Provenance: each value below was estimated by a machine-learned model emulating the named method, and none was calculated or measured. Some random noise has been added.

For TaN-ended TaN(10-11) (tungsten carbide structure) coated with K(110), with H at 13.7 atoms per nm² at the boundary (remark: not checked against measurements), the ML-predicted r2SCAN relaxed interfacial work of separation is 1.12 J/m².
Q: What is the ML-predicted HSE06 interstitial-to-cluster binding energy for the Mo_i defect attached to a complex of one vacancy and one Sb on adjoining lattice sites in silicon (remark: all defects neutral)? A: 2.76 eV.
Property: interfacial work of separation (both surfaces relaxed, impurity retained by the one that binds it more strongly); system: an overlayer of Ag(111) on Hf-ended aluminium diboride-type HfB2(0001) with 0.89 ML of B at the buried interface (remark: this method has passed no lab check, and failed one on pairs that react); ML-predicted r2SCAN+rVV10 value: 2.4 J/m2.
With the ML-predicted HSE06 functional, the pair binding energy for an adsorbed F atom with substitutional Na on the W site as its nearest neighbour in monolayer WS2 (remark: all defects neutral) works out to 1.6 eV.
